Rough figures, taken from calculations and perturbed at random

4H-SiC, complex formed by C-site Cl and interstitial C | approximate hybrid DFT (HSE06) (remark: Cl_C–C_i(0) has rearranged away from the named sites) | pairing energy for neutral defects (> 0 is attractive) 3.85 eV
CaF2 (Fm-3m), La on Ca's site next to La on Ca's site | approximate hybrid DFT (HSE06) | pairing energy for neutral defects (> 0 is attractive) 1.48 eV
monoclinic HfO2, complex formed by Hf-site Ba and an O vacancy | approximate hybrid DFT (HSE06) | pairing energy for (Ba_{Hf}–V_{O})^0 formed from Ba_{Hf}^2- + V_{O}^2+ (> 0 is attractive) 2.97 eV
ZrSiO4 (I4_1/amd), complex formed by a Si vacancy and a H interstitial defect | approximate hybrid DFT (HSE06) (remark: v_Si can rearrange into a lower defect) | pairing energy for Fermi level at the host's own trapped electron's level (> 0 is attractive) 0.39 eV
monoclinic ZrO2, complex formed by O-site N and O-site N | approximate hybrid DFT (HSE06) | pairing energy for (N_{O}–N_{O})^2+ formed from N_{O}^+ + N_{O}^+ (> 0 is attractive) 3.52 eV
θ-Al2O3, complex formed by Al-site Hf and O-site N | approximate hybrid DFT (HSE06) | pairing energy for (Hf_{Al}–N_{O})^+ formed from Hf_{Al}^+ + N_{O}^0 (> 0 is attractive) -0.32 eV
alpha-quartz GeO2 (P3_121), complex formed by Ge-site Hf and a Ge vacancy | approximate hybrid DFT (HSE06) (remark: v_Ge can rearrange into a lower defect) | pairing energy for (Hf_{Ge}–V_{Ge})^- formed from Hf_{Ge}^0 + V_{Ge}^- (> 0 is attractive) 2.46 eV
cubic Y2O3, complex formed by O-site F and a H interstitial defect | approximate hybrid DFT (HSE06) | pairing energy for Fermi level at the host's own trapped hole's level (> 0 is attractive) -0.44 eV
B1 MgO, complex formed by Mg-site Li and O-site N | approximate hybrid DFT (HSE06) (remark: N_O(+4) may not be converged) | pairing energy for Fermi energy at the valence band edge (> 0 is attractive) 3.14 eV
indium gallium zinc oxide InGaZnO4 (P2/m), complex formed by Zn-site Al and Zn-site Mg, ordered mixed crystal | approximate hybrid DFT (HSE06) | pairing energy for (Al_{Zn}–Mg_{Zn})^+ formed from Al_{Zn}^+ + Mg_{Zn}^0 (> 0 is attractive) 0.03 eV
c-Si, complex formed by a substitutional Pt impurity and an O interstitial defect | approximate hybrid DFT (HSE06) | pairing energy for (Pt_{Si}–O_{i})^+ formed from Pt_{Si}^+ + O_{i}^0 (> 0 is attractive) 0.07 eV
wurtzite GaN (P6_3mc), complex formed by Ga-site B and Ga-site Ca | approximate hybrid DFT (HSE06) | pairing energy for (B_{Ga}–Ca_{Ga})^- formed from B_{Ga}^0 + Ca_{Ga}^- (> 0 is attractive) 0.01 eV
low quartz (SiO2), complex formed by Si-site B and Si-site P | approximate hybrid DFT (HSE06) | pairing energy for Fermi energy at the valence band edge (> 0 is attractive) -0.45 eV
HfZrO4 (Pc), C on O's site next to La on Hf's site, an ordered alloy | approximate hybrid DFT (HSE06) | pairing energy for (C_{O}–La_{Hf})^- formed from C_{O}^0 + La_{Hf}^- (> 0 is attractive) 0.16 eV
β-Si3N4, complex formed by Si-site P and Si-site Ti | approximate hybrid DFT (HSE06) | pairing energy for (P_{Si}–Ti_{Si})^+ formed from P_{Si}^+ + Ti_{Si}^0 (> 0 is attractive) -0.24 eV
zinc-blende CdTe, complex formed by Te-site P and a Cd vacancy | approximate hybrid DFT (HSE06) (remark: the host may rearrange around P_Te–v_Cd(+1); P_Te–v_Cd can rearrange into a lower defect; the host may rearrange around P_Te(+1)) | pairing energy for (P_{Te}–V_{Cd})^+ formed from P_{Te}^+ + V_{Cd}^0 (> 0 is attractive) 1.6 eV
C (Fd-3m), Be on C's site next to Be on C's site | approximate hybrid DFT (HSE06) | pairing energy for (Be_{C}–Be_{C})^+ formed from Be_{C}^0 + Be_{C}^+ (> 0 is attractive) 3.1 eV
anatase TiO2 (I4_1/amd), complex formed by O-site F and a Ti vacancy | approximate hybrid DFT (HSE06) (remark: the host may rearrange around F_O–v_Ti(+2); the host may rearrange around v_Ti(0)) | pairing energy for Fermi level at the host's own trapped hole's level (> 0 is attractive) 0.96 eV
bixbyite In2O3 (Ia-3), Al on In's site next to Si on In's site | approximate hybrid DFT (HSE06) | pairing energy for (Al_{In}–Si_{In})^2+ formed from Al_{In}^+ + Si_{In}^+ (> 0 is attractive) 0.89 eV
zinc-blende InP (F-43m), complex formed by P-site C and a H interstitial defect | approximate hybrid DFT (HSE06) | pairing energy for neutral defects (> 0 is attractive) 2.77 eV
tetragonal SrTiO3 (I4/mcm), complex formed by O-site F and O-site F | approximate hybrid DFT (HSE06) (remark: sensitive to the host's soft mode; the perfect host can distort, which the reference lacks) | pairing energy for (F_{O}–F_{O})^2+ formed from F_{O}^+ + F_{O}^+ (> 0 is attractive) -0.52 eV
Si2N2O (Cmc2_1), complex formed by Si-site B and a H interstitial defect | approximate hybrid DFT (HSE06) | pairing energy for neutral defects (> 0 is attractive) 5.27 eV
hafnon (HfSiO4), complex formed by O-site F and Si-site P | approximate hybrid DFT (HSE06) (remark: the host may rearrange around F_O(-1); some electrons of P_Si(-3) may be the host's own) | pairing energy for (F_{O}–P_{Si})^4- formed from F_{O}^- + P_{Si}^3- (> 0 is attractive) 1.8 eV
wurtzite AlN, complex formed by Al-site Sc and Al-site Zr | approximate hybrid DFT (HSE06) | pairing energy for (Sc_{Al}–Zr_{Al})^+ formed from Sc_{Al}^0 + Zr_{Al}^+ (> 0 is attractive) -0.42 eV